Machine-learning estimates, not calculations

ML-predicted HSE06 gives a F atom occupying an O lattice site adjacent to an interstitial Cu atom in α-aluminum(III) oxide a binding energy of the complex (positive if bound) for F_{O} (q = +1) + Cu_{i} (q = -1) → (F_{O}–Cu_{i}) (q = 0) of 1.78 eV. surrogate HSE06 predicts that a Nb atom occupying a Ga lattice site adjacent to a W atom occupying a Ga lattice site in beta-gallium sesquioxide [C2/m, No. 12] (remark: shallow levels aren't counted) has an E(+/0) - E_VBM of 3.69 eV. ML-estimated HSE06 predicts that a Sc atom occupying a Si lattice site adjacent to an interstitial K atom in α-quartz silicon(IV) oxide (remark: shallow levels aren't counted) has an E(0/2-) - E_VBM of 7.3 eV. estimated HSE06 predicts that Lu on Ga's site next to Mg on Ga's site in zinc-blende GaAs [F-43m] has a binding energy of the complex (positive if bound) for Lu_{Ga} (q = 0) + Mg_{Ga} (q = -1) → (Lu_{Ga}–Mg_{Ga}) (q = -1) of 0 eV. estimated HSE06 gives a F atom occupying an O lattice site adjacent to a La atom occupying a Hf lattice site in monoclinic hafnium(IV) oxide [P2_1/c, No. 14] (remark: shallow levels aren't counted) an E(0/2-) - E_VBM of 5.6 eV. ML-predicted HSE06 gives a vacancy of Ga next to a vacancy of Ga in wurtzite GaN [P63mc] a binding energy of the complex (positive if bound) for V_{Ga} (q = -2) + V_{Ga} (q = -2) → (V_{Ga}–V_{Ga}) (q = -4) of -0.75 eV. estimated HSE06 predicts that an As atom occupying a N lattice site adjacent to a Mo atom occupying an Al lattice site in aluminium nitride (AlN) has a binding energy of the complex (positive if bound) for As_{N} (q = 0) + Mo_{Al} (q = -2) → (As_{N}–Mo_{Al}) (q = -2) of 1.1 eV. ML-HSE06 predicts that a Si-on-C antisite adjacent to an interstitial Ni atom in 4H-carborundum has a binding energy of the complex (positive if bound) for neutral pair from neutral constituents of 0.56 eV.